Calculated results with some random noise added

| formula | symmetry | case | theory | remark | result |
|---|---|---|---|---|---|
| GeO2 | P3121 | migration of interstitial K, α-quartz, charge +1 | approximate r2SCAN | - | migration barrier (along [0 0 1]) 0.13 eV |
| BeO | - | +1 state of F_O bound to a nearest-neighbour O vacancy, wurtzite | approximate r2SCAN | At the highest saddle the closed shell isn't the lowest electronic state | rate-limiting migration barrier (within the (0 0 1) plane) 4.83 eV |
| NiSi | Pnma | vacancy-mediated B diffusion, orthorhombic, on Si's site, paired with a vacancy of Si | approximate r2SCAN | - | rate-limiting migration barrier (along [0 1 0]) 0.88 eV |
| GaN | P63mc | migration of interstitial Si, wurtzite, charge +4 | approximate HSE06 | In r2SCAN another form that isn't compact lies up to 0.1 eV below the one that the barrier counts from | migration barrier (within the (0 0 1) plane) 1.73 eV |